Estimates for ideal, clean interfaces

{"formula": "cubic CdF2(110) on tetragonal Zr3GeO8(001)", "xc": "surrogate r²SCAN+rVV10", "work of separation per unit area [J/m2]": 1}